{"formula": "K2PtP2", "sg": "Pmc21", "xc": "ML-DFT-r2SCAN", "direction-averaged phonon thermal conductivity of the isotopically pure crystal at room temperature from the Boltzmann transport equation with r2SCAN [W/m·K]": 0.91}